Formula & Symmetry & Theory & Volume [Å³ per atom] \\
\hline
SiMnSc2O6 & R-3, No. 148 & ML-r2SCAN+U & 11 \\